Estimates for ideal, clean interfaces

formula; method; remark; W_sep [J m-2]
fcc silver(110)/orthorhombic calcium zirconate (001) stack; ML-predicted r2SCAN+rVV10; this method failed a lab check: work of separation; 0.91
fcc gold(100)/β-Ta2N(0001) stack; ML-predicted r2SCAN+rVV10; -; 4.7
Pb(001) on B-ended ZrB2(0001) (aluminium diboride structure); ML-predicted r2SCAN+rVV10; this method has passed no lab check, and failed one on pairs that react; 2.14
cubic iridium(110)/delafossite cuprous chromite (1-102) stack; ML-predicted r2SCAN+rVV10; this method failed a lab check: work of separation; 2.23